A fitted model's guesses for possibly hypothetical materials

ML-r2SCAN predicts that CaV4Pd3N6O6 (R-3, no. 148) has a modulus of rigidity of 60 GPa. ML-r2SCAN gives Ti4Ta2N5 (C2/m) a modulus of rigidity of 155 GPa.